Estimates for ideal, clean interfaces

Within ML-predicted r2SCAN+rVV10, AlB2-type YSi₂(11-20) on top of cubic CdF₂(110) (remark: this method failed a lab check: work of separation) is found to have a work of separation of 1.32 J/m².
hexagonal C(0001) on top of cubic YZn(100) was studied in ML-predicted r2SCAN+rVV10, where its work of separation equals 1.35 J/m².
orthorhombic Pd₇Se₄(100) on top of L-Mg₂NF(101) was studied in ML-predicted r2SCAN+rVV10 (remark: this method failed a lab check: work of separation), where its work of separation equals 1.26 J/m².
Within ML-predicted r2SCAN+rVV10, hcp Os(0001) on top of tetragonal BaCu₂O₂(001) (remark: this method failed a lab check: work of separation) is found to have a work of separation of 1.55 J/m².
a film of Y(0001) on N-ended ε-TaN-structured TaN(11−21) was studied in ML-predicted r2SCAN+rVV10 (remark: this method has passed no lab check, and failed one on pairs that react), where its work of separation equals 3.8 J/m².
Within ML-predicted r2SCAN+rVV10, P-3m1 PtSe2(0001) on Fm-3m HoS(100) is found to have a work of separation of 1.15 J/m².
Within ML-predicted r2SCAN+rVV10, hexagonal Hf₃Al₃C₅(0001) on top of orthorhombic AgCuS(010) (remark: this method failed a lab check: work of separation) is found to have a work of separation of 2.17 J/m².
Within ML-predicted r2SCAN+rVV10, hcp Lu(0001) on top of tetragonal Ba₂SnO₄(001) (remark: this method failed a lab check: work of separation) is found to have a work of separation of 1.5 J/m².
Within ML-predicted r2SCAN+rVV10, cubic YB₁₂(110) on top of cubic ZrRu(110) is found to have a work of separation of 4.35 J/m².
rhombohedral RbYS₂(0001) on top of trigonal Ge₂As₂Te₅(0001) was studied in ML-predicted r2SCAN+rVV10, where its work of separation equals 0.26 J/m².
Within ML-predicted r2SCAN+rVV10, tetragonal Mo₃B₂(201) on top of bcc Li(110) is found to have a work of separation of 2.38 J/m².
rhombohedral LaSb₅O₁₂(10-14) on top of tetragonal CuBSe₂(110) was studied in ML-predicted r2SCAN+rVV10, where its work of separation equals 0.86 J/m².
a film of AgMg(110) on Ta-ended tungsten carbide-structured TaN(0001) was studied in ML-predicted r2SCAN+rVV10 (remark: this method has passed no lab check, and failed one on pairs that react), where its work of separation equals 3.53 J/m².
Im-3m Cr(111) on Fm-3m CoSi2(111) was studied in ML-predicted r2SCAN+rVV10, where its work of separation equals 3.66 J/m².
Within ML-predicted r2SCAN+rVV10, R-3c Ni3C(01-12) on I4/mmm In(110) is found to have a work of separation of 2.98 J/m².
Fm-3m BaTe(100) on R-3 ZnTiO3(10-14) was studied in ML-predicted r2SCAN+rVV10, where its work of separation equals 0.66 J/m².
Within ML-predicted r2SCAN+rVV10, tetragonal Ti₅Te₄(110) on top of fcc Th(111) is found to have a work of separation of 1.66 J/m².
cubic Sc₂O₃(110) on top of trigonal SrZn₂As₂(10-11) was studied in ML-predicted r2SCAN+rVV10, where its work of separation equals 1.03 J/m².
Within ML-predicted r2SCAN+rVV10, a film of Pd(001) on LiCl(001) (remark: this method failed a lab check: a work of adhesion's change between two substrates) is found to have a work of separation of 0.61 J/m².
tetragonal Ta₂Se(001) on top of orthorhombic Pt₂Ge₃(001) was studied in ML-predicted r2SCAN+rVV10, where its work of separation equals 0.81 J/m².
Within ML-predicted r2SCAN+rVV10, I41/amd YSi2(103) on Fddd RuGa2(001) (remark: this method failed a lab check: work of separation) is found to have a work of separation of 2.33 J/m².
F-43m ZnS(100) on P4/nmm Bi2OS2(001) was studied in ML-predicted r2SCAN+rVV10, where its work of separation equals 0.55 J/m².
Within ML-predicted r2SCAN+rVV10, orthorhombic W₂C(010) on top of hexagonal Nb₅N₆(10-12) is found to have a work of separation of 3.5 J/m².
CrB-type NiB(010) on top of tetragonal Ti₂N(111) was studied in ML-predicted r2SCAN+rVV10, where its work of separation equals 3.84 J/m².